Cs4Rb2Nb3F18 (space group P-3m1) by ML-DFT (r2SCAN) -> effective mass (holes) 34 m_e
RbCu2(PN)3·H2O (space group P21/c) by ML-r2SCAN+rVV10 -> effective mass (holes) 1.91 m_e
Rb6IBr2Cl3 (space group C2/m) by ML-r2SCAN+rVV10 -> effective mass (holes) 4.3 m_e
NaUI4Cl2 (space group C2) by ML-r2SCAN+U+rVV10 -> effective mass (holes) 2.86 m_e
Pb2Y2O7 (space group Fd-3m) by ML-r2SCAN+rVV10 -> effective mass (holes) 1.86 m_e
NaMgCrF6 (space group P-31c) by ML-r2SCAN+U -> effective mass (holes) 36 m_e
Na2BaZn2S4 (space group C2/m) by ML-r2SCAN+rVV10 -> effective mass (holes) 1.08 m_e
CaMgPO3N (space group Pnma) by ML-DFT (r2SCAN) -> effective mass (holes) 2.05 m_e